# Estimates from a network trained on simulations for possibly hypothetical materials

Task: estimate the ML-r²SCAN result for CoNiPd2Pt10 (P3).
Answer: plasma frequency 4.88 eV

Task: estimate the ML-RPBE result for a (010)-oriented CrTc9As19S surface (Pm).
Answer: adsorption energy of O by RPBE 0.47 eV

Task: estimate the ML-r²SCAN+rVV10 result for Sr2Mg2InAgB4Se12 (Cm).
Answer: bulk modulus 40.5 GPa

Q: What does ML-HSE06+SOC give for the interface of InP0.125As0.875 with Al0.5625In0.4375As on a (001) GaSb substrate (remark: this method failed a lab check)?
A: The electron barrier from the first layer into the second is 0.64 eV.

Task: estimate the ML-r²SCAN+rVV10 with HSE06 band edges result for Imma MgB7(010) on P42/n Ag4SiO4(111).
Answer: valence offset (film less substrate) 0.63 eV

Q: What does ML-GGA-PBEsol give for Hf3GaN (Ima2)?
A: The bulk modulus is 166 GPa.

Q: What does an ML model of a dielectric-dependent hybrid+SOC give for the interface of Ca0.5Pb0.5Zr0.25Hf0.75O3 with Y0.5La0.5LuO3 on a (001) La0.5Bi0.5Sc0.5Lu0.5O3 substrate (remark: this method failed a lab check)?
A: The electron barrier from the first layer into the second is 1.60 eV.

Q: What does ML-HSE give for C3Se4 (Fd-3m)?
A: The electronic permittivity is 6.52.

Q: What does ML-r²SCAN+rVV10 give for Pb3Sb2S6 (C2/m)?
A: The static dielectric constant is 133.

Task: estimate the ML-r²SCAN+rVV10 with HSE06 band edges result for a film of P42/mnm RuO2(101) on Ama2 Sr2GeSe4(010), coincidence cell 3 (remark: this method failed a lab check).
Answer: electron barrier 1.65 eV

Task: estimate the ML-r²SCAN result for a (001)-oriented Ta3Pt2Ni2 surface (I4/mmm).
Answer: work function 5.04 eV

Task: estimate the ML-r²SCAN result for CsRbGaF5 (P4/mmm).
Answer: hole mass 7.5 m_e

Q: What does ML-HSE give for C16H10Cl2O3 (P-1)?
A: The estimated band gap is 3.35 eV.

Task: estimate the ML-r²SCAN+rVV10 result for Fm-3m TaC(100) on I4/mcm Hf2Si(101) (remark: this method failed a lab check).
Answer: work of separation 2.96 J/m²

Task: estimate the ML-r²SCAN+U and HSE06 result for Li2CoMo2O8 (P-1).
Answer: static dielectric constant 10.7

Task: estimate the ML-HSE result for BaCa2HgSe4 (Cmcm).
Answer: estimated band gap 2.19 eV

Q: What does ML-HSE give for Mg2Tc3O8 (P63mc)?
A: The electronic permittivity is 5.18.

Task: estimate the ML-r²SCAN result for RbH4C2PO6 (P21).
Answer: mean electron effective mass 9.3 m_e

Task: estimate the ML-r²SCAN result for LiRh2Sb (Fm-3m).
Answer: plasma frequency 4.14 eV

Task: estimate the ML-r²SCAN result for HfZr2O6 (R-3m).
Answer: electronic permittivity 5.04

Q: What does ML-HSE give for MgMoO4 (Cmmm)?
A: The estimated band gap is 2.22 eV.

Task: estimate the ML-r²SCAN+rVV10 result for Pm-3m CsCl(110) on top of Pa-3 PtP2(100) (remark: this method failed a lab check).
Answer: work of separation 0.33 J/m²

Q: What does ML-r²SCAN+rVV10 give for RbC2N2Br3 (Pmmn)?
A: The mean electron effective mass is 1.82 m_e.

Task: estimate the ML-r²SCAN+rVV10 result for indium tin lutetium oxide glass (In0.53Sn0.37Lu0.1O1.685) (remark: a learned potential made the glass).
Answer: formation energy -1.96 eV/atom